Learned estimates of DFT results for known or invented materials (not simulated directly):

Q: What does ML-r²SCAN+U give for Ca10CoCr9O40 (calcium cobalt chromium oxide) (I-4m2)?
A: The bulk modulus K is 77 GPa.